A fitted model's guesses for real and hypothetical materials (not simulated directly):

## bilayer NaVCl6
ML-r2SCAN+rVV10 results
remark: this method failed a lab check
work of separation: 0.24 J/m²

## TaRuSe4 homobilayer
ML-r2SCAN+rVV10 results
remark: this method failed a lab check
work of separation: 0.36 J/m²